Machine-learning estimates, not calculations

compound & space group & case & method & remark & result \\
\hline
bixbyite In2O3 & - & complex of C substituting for In and a Ga atom occupying an In site & ML-estimated HSE06 & - & complex binding energy for total charge +1 0.33 eV \\
monoclinic HfO2 & P21/c & first-neighbour pair formed by Be occupying one Hf site and S occupying one O site & surrogate HSE06 & shallow levels aren't counted & E(+6/+4) − E_VBM 0.66 eV \\